ML estimates for real and hypothetical materials (not first-principles results).

| formula | space group | system | theory | remark | result |
|---|---|---|---|---|---|
| BaRb(O2)(OH)2 | P21/m | - | ML-r2SCAN meta-GGA | - | bulk modulus 30.9 GPa |
| monolayer Bi2Te3 on Zn(10-10) | - | - | ML-r2SCAN+rVV10 | - | ideal work of separation (unrelaxed) 0.42 J m⁻² |
| triclinic K2CoNpO6 | P1, No. 1 | - | ML-r2SCAN meta-GGA | - | static dielectric constant κ 13.1 |
| tetragonal In | I4_1/amd, No. 141 | isolated Al solute atom | ML-r2SCAN meta-GGA | - | ΔH_sol (elemental solute reference) 0.52 eV |
| monoclinic MgZnGa4Se4S4 | Pm, No. 6 | - | ML-HSE06 hybrid DFT | - | predicted band gap 2.31 eV |
| orthorhombic BiMoO4 (001) | Cmcm, No. 63 | - | ML-r2SCAN+rVV10 | - | work function Φ 4.45 eV |
| IrTe2/monolayer WSe2 | - | - | ML-r2SCAN+rVV10 with HSE06 band edges | this method failed a lab check | n-type Schottky barrier 1.24 eV |
| RbCa23Zr3TaO32 | Amm2 | (001) surface, from the bulk band edges | ML-HSE06 hybrid DFT | - | ionization energy 4.68 eV |
| glassy Sn20.3Si13O66.7 | - | - | ML-r2SCAN with HSE06's shift | a learned potential made the glass; this method failed a lab check | predicted Tauc gap energy ET 3.16 eV |
| SrGe/In2AsP(001) | - | - | ML-r2SCAN with HSE06 band edges | this method failed a lab check | n-type Schottky barrier -0.34 eV |
| glassy In21.2Sn7.2Zn7.2Ga4.4O60 | - | - | ML-r2SCAN+rVV10 | a learned potential made the glass | density (d) 6.51 g/cm^3 |
| glassy Y18Si15.2Al4.1Ti3.7O35.4N23.6 | - | - | ML-r2SCAN meta-GGA | a learned potential made the glass | predicted bandgap energy with band tails included 2.59 eV |
| rhombohedral Co2NiAs8Pd | R-3m, No. 166 | - | ML-PBEsol with spin–orbit coupling | - | resistivity ρ at 300 K 29.4 uOhm cm |
| orthorhombic Ga3SbAs2 | C222_1, No. 20 | neutral Sb vacancy, Sb-rich conditions | ML-r2SCAN+rVV10 | - | formation enthalpy 3.11 eV |
| monoclinic Ba2SnAs2 | P2_1/c, No. 14 | - | ML-r2SCAN meta-GGA | - | static dielectric constant κ 18.4 |
| Ga0.75In0.25Sb/Al0.5In0.5Sb heterostructure (substrate: GaSb(001)) | - | - | ML-HSE06 with spin–orbit coupling | this method failed a lab check | conduction band offset ΔEc (positive if lower in In0.25Ga0.75Sb) 0.49 eV |
| tetragonal MnRu2Ir5 (210) | I4/mmm, No. 139 | - | ML-RPBE | - | energy of oxygen adsorption with the revised Perdew–Burke–Ernzerhof (RPBE) functional 0.13 eV |
| glassy Si17.2La16.1Al3.3O63.4 | - | - | ML-HSE06 hybrid DFT | a learned potential made the glass | predicted bandgap energy with band tails included 5.72 eV |
| glassy Sn18.1In10.3Si4.6Al2.5O64.5 | - | - | ML-r2SCAN+rVV10 | a learned potential made the glass | E 114 GPa |
| glassy In25Nb10.7O64.3 | - | - | ML-r2SCAN meta-GGA | a learned potential made the glass | static dielectric constant ε0 19.3 |
| Sc3Si5/3C-SiC(110) | - | - | ML-r2SCAN with HSE06 band edges | this method failed a lab check | n-type Schottky barrier 0.46 eV |
| Tc3Si on a-ZrO2 | - | - | ML-r2SCAN meta-GGA | a learned potential made the glass; this method failed a lab check | EWF 4.25 eV |
| hexagonal SrNiGe (10-11) | P-6m2, No. 187 | - | ML-r2SCAN meta-GGA | - | surface energy per unit area 0.90 J m⁻² |
| triclinic K5InSe4 | P1, No. 1 | - | ML-HSE06 hybrid DFT | - | ε∞ 3.50 |
| Al3Sc(111) on top of Mg2SiO4(100) | - | - | ML-r2SCAN+rVV10 | this method failed a lab check | work of separation W_sep 0.94 J m⁻² |
| monolayer PtS2 on Pt3Sn(111) | - | - | ML-r2SCAN+rVV10 | - | ideal work of separation (unrelaxed) 1.21 J m⁻² |
| Ba2Y(CO3)3F | P21/m | - | ML-HSE06 hybrid DFT | - | ε∞ 2.75 |
| orthorhombic Nb4Al3SiNi20B6 | Pmmn, No. 59 | - | ML-r2SCAN meta-GGA | - | orientation-averaged linear expansion coefficient α(300 K) 9.1 ×10⁻⁶ K⁻¹ |
| trigonal CdZnW2N4 | P-3m1, No. 164 | - | ML-r2SCAN meta-GGA | - | bulk modulus 248 GPa |
| Rb3AuP4 | Pmmn | - | ML-r2SCAN meta-GGA | - | E_f -0.54 eV per atom |
| MoRh3/c-BN(001) | - | - | ML-r2SCAN with HSE06 band edges | this method failed a lab check | n-type Schottky barrier 3.56 eV |
| orthorhombic Li7InGa4O12 | Pmn2_1, No. 31 | - | ML-HSE06 hybrid DFT | - | predicted band gap 4.09 eV |